Machine-learning estimates, not calculations

{"formula": "polar orthorhombic HfO2", "sg": "Pca21", "case": "C atom occupying a Hf lattice site neighboring a W atom occupying a Hf lattice site", "xc": "ML-estimated hybrid DFT (HSE06)", "pair binding energy for C_Hf (q = -2) + W_Hf (q = -1) -> (C_Hf-W_Hf) (q = -3) (energy cost of separating the pair) [eV]": 0.75}
{"formula": "Cu2O", "sg": "Pn-3m", "case": "Mg on Cu's site next to interstitial F", "xc": "estimated hybrid DFT (HSE06)", "pair binding energy for EF at midgap (energy cost of separating the pair) [eV]": 1.14}